Values estimated by a neural network (not calculations).

* Mn3Fe4CuP in Pnma: ML-r2SCAN stiffness matrix element C12 100 GPa
* monoclinic Zn₄Ni₂La₃ in #12: ML-r2SCAN stiffness matrix element C12 58 GPa
* orthorhombic IrCoCuS₄ in #74: ML-r2SCAN stiffness matrix element C12 84 GPa
* tetragonal CaGe₃ in #139: ML-r2SCAN stiffness matrix element C12 38 GPa
* hexagonal GaAl₆Si in #187: ML-r2SCAN stiffness matrix element C12 74 GPa
* LaMgZnCr2 in I-4m2: ML-r2SCAN stiffness matrix element C12 34 GPa
* orthorhombic Cu₃Co₂Ca₂C₄ in #69: ML-r2SCAN stiffness matrix element C12 73 GPa
* Ba2In2Si2C in C2/m: ML-r2SCAN stiffness matrix element C12 24 GPa
* orthorhombic Ag₂GeS₃ in #19: ML-r2SCAN+rVV10 stiffness matrix element C12 39 GPa
* Ge2TiNi8 in C2/m: ML-r2SCAN stiffness matrix element C12 164 GPa
* rhombohedral ScBFe₂O₆ in #146: ML-r2SCAN+U stiffness matrix element C12 162 GPa
* tetragonal PtCu₆Ta in #123: ML-r2SCAN stiffness matrix element C12 157 GPa
* rhombohedral NiSc₂As₃O₁₂ in #167: ML-r2SCAN+U stiffness matrix element C12 95 GPa
* monoclinic Be₃Al₁₂SiSn₃Pd₅ in #3: ML-r2SCAN stiffness matrix element C12 73 GPa
* tetragonal AuTi₆V in #123: ML-r2SCAN stiffness matrix element C12 87 GPa
* rhombohedral AuCoPd₂Sc₄ in #166: ML-r2SCAN stiffness matrix element C12 83 GPa